According to ML-r2SCAN+U, Ga4Cu3LaO12(111) surface [Im-3, no. 204] (from the bulk band edges) has an ionization potential of 6.8 eV.
According to ML-hybrid DFT (HSE06), IrSbSe4(201) surface [C2/m, no. 12] (from the bulk band edges) has an ionization potential of 5.5 eV.
At the ML-r2SCAN+U level, AlB3O6(10-11) surface [P63/m, no. 176] (from the bulk band edges) shows an ionization potential of 8.7 eV.
At the ML-DFT (r2SCAN) level, the (001) surface of PdFeF6 [P-1] (from the bulk band edges) shows an ionization potential of 8.6 eV.